TaSi2(10-10)/KErTe2(0001) interface / ML-r2SCAN+rVV10 with HSE06 band edges (remark: this method failed a lab check; 4f levels left out) / n-type barrier height: 1.50 eV
Pm-3m Cu3Au(100) on Imm2 SrSi6N8(010) / ML-r2SCAN+rVV10 with HSE06 band edges (remark: this method failed a lab check) / n-type barrier height: 2.64 eV
PdTe2(0001)/ZnV2O6(001) interface / ML-r2SCAN+rVV10 with HSE06 band edges (remark: this method failed a lab check) / n-type barrier height: 1.04 eV
Fm-3m ThP(100) on Pnma GeSe(100) / ML-r2SCAN+rVV10 with HSE06 band edges (remark: this method failed a lab check) / n-type barrier height: 0.25 eV
WSi2(001)/Ga3PO7(11-20) interface / ML-r2SCAN+rVV10 with HSE06 band edges (remark: this method failed a lab check) / n-type barrier height: 1.15 eV
HfN(100)/MgO(100) interface, coincidence cell 2 / ML-r2SCAN+rVV10 with HSE06 band edges (remark: this method failed a lab check) / n-type barrier height: 1.72 eV
Li(100)/YF3(010) interface / ML-r2SCAN+rVV10 with HSE06 band edges (remark: this method failed a lab check) / n-type barrier height: 1.96 eV
P4/mbm V3B2(100) on F-43m SiGe(110) / ML-r2SCAN+rVV10 with HSE06 band edges (remark: this method failed a lab check) / n-type barrier height: 0.73 eV
Na(100)/BaSiO3(001) interface / ML-r2SCAN+rVV10 with HSE06 band edges (remark: this method failed a lab check) / n-type barrier height: 1.25 eV
Au(110)/HfS3(001) interface / ML-r2SCAN+rVV10 with HSE06 band edges (remark: this method failed a lab check) / n-type barrier height: 0.18 eV
Pt(111)/LiNbO3(11-20) interface / ML-r2SCAN+rVV10 with HSE06 band edges (remark: this method failed a lab check) / n-type barrier height: 1.59 eV
SrSn(010)/tetragonal HfO2(001) interface / ML-r2SCAN+rVV10 with HSE06 band edges (remark: this method failed a lab check) / n-type barrier height: 0.87 eV
Zr(0001)/CaCl2(110) interface / ML-r2SCAN+rVV10 with HSE06 band edges (remark: this method failed a lab check) / n-type barrier height: 1.97 eV
AlB2(10-12)/SrAl4O7(100) interface / ML-r2SCAN+rVV10 with HSE06 band edges (remark: this method failed a lab check) / n-type barrier height: 1.44 eV
Ti5Si4(001)/Cu2CdSnTe4(001) interface / ML-r2SCAN+rVV10 with HSE06 band edges (remark: this method failed a lab check) / n-type barrier height: 0.26 eV
NbSb2(10-1)/SrO(100) interface, coincidence cell 2 / ML-r2SCAN+rVV10 with HSE06 band edges (remark: this method failed a lab check) / n-type barrier height: 3.34 eV
IrO2(100)/WSe2(0001) interface / ML-r2SCAN+rVV10 with HSE06 band edges (remark: this method failed a lab check) / n-type barrier height: 1.35 eV
Nb2AlC(0001)/BeTe(110) interface / ML-r2SCAN+rVV10 with HSE06 band edges (remark: this method failed a lab check) / n-type barrier height: 1.00 eV
AuZn(110)/InGaAs2(112) [zincblende (110)] interface / ML-r2SCAN+rVV10 with HSE06 band edges (remark: this method failed a lab check) / n-type barrier height: 0.06 eV
P-3m1 Sb2Te(0001) on P-4m2 GaInSb2(100) [zincblende (110)] / ML-r2SCAN+rVV10 with HSE06 band edges (remark: this method failed a lab check) / n-type barrier height: 0.09 eV
TiN(100)/Ho2O3(100) interface / ML-r2SCAN+rVV10 with HSE06 band edges (remark: this method failed a lab check; 4f levels left out) / n-type barrier height: 1.62 eV
Ru5Si3(110)/TiO2(110) [P42/mnm] interface / ML-r2SCAN+rVV10 with HSE06 band edges (remark: this method failed a lab check) / n-type barrier height: 0.44 eV
P63/mmc Ta4AlC3(0001) on Imma MgB7(010) / ML-r2SCAN+rVV10 with HSE06 band edges (remark: this method failed a lab check) / n-type barrier height: 0.92 eV
P63/mmc Cr2AlC(0001) on Fm-3m SrS(100) / ML-r2SCAN+rVV10 with HSE06 band edges (remark: this method failed a lab check) / n-type barrier height: 0.29 eV
In(110)/BP(110) interface / ML-r2SCAN+rVV10 with HSE06 band edges (remark: this method failed a lab check) / n-type barrier height: 1.40 eV
I4/mmm La2BiO2(101) on Pmc21 AlGaN2(010) [wurtzite (10-10)] / ML-r2SCAN+rVV10 with HSE06 band edges (remark: this method failed a lab check) / n-type barrier height: 1.74 eV
VRh3(100)/Te4O9(0001) interface / ML-r2SCAN+rVV10 with HSE06 band edges (remark: this method failed a lab check) / n-type barrier height: 0.75 eV
TiGe2(010)/hexagonal Si3N4(10-10) interface / ML-r2SCAN+rVV10 with HSE06 band edges (remark: this method failed a lab check) / n-type barrier height: 3.63 eV
P4/nmm HfSiS(001) on Fd-3m C(111) / ML-r2SCAN+rVV10 with HSE06 band edges (remark: this method failed a lab check) / n-type barrier height: 3.86 eV
I4/mcm Zr2Ni(101) on F-43m ZnS(110) / ML-r2SCAN+rVV10 with HSE06 band edges (remark: this method failed a lab check) / n-type barrier height: 1.11 eV
ZrSiS(001)/TlBr(100) interface / ML-r2SCAN+rVV10 with HSE06 band edges (remark: this method failed a lab check) / n-type barrier height: 1.37 eV
Ti2AlC(0001)/NdSF(001) interface / ML-r2SCAN+rVV10 with HSE06 band edges (remark: this method failed a lab check; 4f levels left out) / n-type barrier height: -0.35 eV